Estimates, from a fitted model

Columns: ML-estimated volume per atom [Å³/atom]; ML-estimated heat of formation [eV per atom]; ML-estimated highest phonon frequency ω_max [cm⁻¹]; ML-estimated room-temperature thermal conductivity [W/mK]; ML-estimated polycrystalline bulk modulus [GPa]
H7PdC5ClO2 10.76 -0.30 3385 1.8 12.4
PH8BrN4 10.83 -0.37 3594 1.8 17.1
Ba4CaTl2Pb2O10 18.02 -2.08 569 0.9 78
Al3As2H14O15F3 8.79 -1.77 3178 1.9 46.0
Al2Fe3Pt3O12 10.38 -1.74 760 6.2 216
Na8Er2O7 14.50 -2.27 499 3.9 67
Rb6MnO4 23.4 -1.40 399 1.1 31.7
VB4Fe 7.79 -0.49 918 31 236
Zn3Rh(HfN)3 13.13 -1.13 559 11 179
K2CrH3C2O7 12.38 -1.65 2657 1.4 29.9
VIH6Sr2BrO5 13.62 -1.76 2787 1.1 39.0
C3GeH8I3P 17.82 -0.11 2785 1.5 8.8
CsMoNO4F 17.30 -1.66 1470 1.0 22.2
BeTeH5CN 12.43 -0.32 3207 2.8 13.8
TlCuLiTeO5 13.13 -1.28 780 2.1 76
AsK2LiO4 15.24 -2.07 892 1.5 38.9